compound & space group & functional & G-modulus [GPa] \\
\hline
MgAu$_{3}$ & I4/mmm & ML-DFT (r2SCAN) & 30.5 \\